Crystal, Symmetry, Functional, Electronic permittivity
monoclinic Li₂CeCu₂S₄, C2/m, ML-r²SCAN and r²SCAN+rVV10, 8.1